Estimated by a model fitted to DFT

Crystal	Theory	Remark	Work of separation [J/m2]
Pm-3m Ti3AlC(100) on Fm-3m TaC(100)	ML-estimated r2SCAN+rVV10	-	2.9
Pnma Ni2Ge(101) on Fm-3m ThN(100)	ML-estimated r2SCAN+rVV10	-	2.7
Ce(111) on top of LiCl(110)	ML-estimated r2SCAN+rVV10	this method failed a lab check: a work of adhesion's change between two substrates	0.7
NaTl-type LiGa(110)/monoclinic ZrS₃(001) interface	ML-estimated r2SCAN+rVV10	this method failed a lab check: work of separation	1